Surrogate-model predictions

Q: What does surrogate r2SCAN+rVV10 give for P-42_1c Pd4Se (110) with a Pnnm PtGe2 (010) overlayer?
A: The interface separation energy is 3.13 J/m².

Q: What does surrogate r2SCAN+rVV10 give for Fddd Ag2SO4(111) on R-3m Th3N4(0001)?
A: The interface separation energy is 1.41 J/m².

Task: estimate the surrogate r2SCAN+rVV10 result for Fm-3m SnTe (100) with a P4/nmm ThOSe (001) overlayer.
Answer: interface separation energy 0.32 J/m²

Task: estimate the surrogate r2SCAN+rVV10 result for R-3m KDyS2(0001) on R-3m RbLuSe2(11-20).
Answer: interface separation energy 0.4 J/m²

Task: estimate the surrogate r2SCAN+rVV10 result for I4/mmm TiH2 (101) with a P4/mmm MnGa (001) overlayer.
Answer: interface separation energy 2.93 J/m²

Q: What does surrogate r2SCAN+rVV10 give for C2/c BiVO4 (110) with a Pna2_1 MgGeN2 (120) overlayer?
A: The interface separation energy is 1.54 J/m².

Q: What does surrogate r2SCAN+rVV10 give for Pnma LaGaO3(100) on Fd-3m La2Hf2O7(110)?
A: The interface separation energy is 0.98 J/m².

Task: estimate the surrogate r2SCAN+rVV10 result for Cmc2_1 Si2N2O (100) with a Fm-3m Rb2S (111) overlayer.
Answer: interface separation energy 0.8 J/m²